Learned estimates of DFT results for known or invented materials.

[ML-r²SCAN+rVV10] (Al0.74In0.26)2O3 glass (remark: a learned potential made the glass): modulus of elasticity in tension = 142 GPa
[ML-r²SCAN+rVV10] Si25.8Na11.1Y7.5O30N25.6 glass (remark: a learned potential made the glass): modulus of elasticity in tension = 106 GPa
[ML-r2SCAN] non-crystalline tantalum-nickel-silicon (72 at.% Ta, 19 at.% Ni and 9 at.% Si) (remark: a learned potential made the glass; the modulus is about 15% above a fully relaxed glass's): modulus of elasticity in tension = 158 GPa
[ML-r²SCAN+rVV10] amorphous Sb72La16S12 (remark: a learned potential made the glass): modulus of elasticity in tension = 36.3 GPa
[ML-r²SCAN+rVV10] germanium-arsenic-sulfur glass (12 at.% Ge, 48 at.% As and 40 at.% S) (remark: a learned potential made the glass): modulus of elasticity in tension = 20.2 GPa
[ML-r²SCAN+rVV10] amorphous Zr35Hf31Nb21Mg13 oxide (remark: a learned potential made the glass): modulus of elasticity in tension = 126 GPa
[ML-r²SCAN+rVV10] In-Zn-P-O glass (cation ratio In:Zn:P = 61:28:11) (remark: a learned potential made the glass): modulus of elasticity in tension = 97 GPa
[ML-r²SCAN+rVV10] Hf19.6Al11.6La7.3O49.2N12.3 glass (remark: a learned potential made the glass): modulus of elasticity in tension = 131 GPa
[ML-r²SCAN+rVV10] Mg-Si-Ti-O glass (cation ratio Mg:Si:Ti = 57:25:18) (remark: a learned potential made the glass): modulus of elasticity in tension = 111 GPa
[ML-r²SCAN+rVV10] amorphous Si81K19 oxide (remark: a learned potential made the glass): modulus of elasticity in tension = 48.8 GPa
[ML-r²SCAN+rVV10] amorphous In48Zn33Ga19 oxide (remark: a learned potential made the glass): modulus of elasticity in tension = 104 GPa
[ML-r²SCAN+rVV10] P-Al-Ca-O glass (cation ratio P:Al:Ca = 67:23:10) (remark: a learned potential made the glass): modulus of elasticity in tension = 56 GPa